Task: estimate the ML-r²SCAN+rVV10 result for the Ni(100)/1L SnS₂ junction.
Answer: unrelaxed work of separation W_sep 5.74 J/m^2

Q: What does ML-r²SCAN+rVV10 give for the Cd(0001)/1L ZrNCl junction?
A: The unrelaxed work of separation W_sep is 0.36 J/m^2.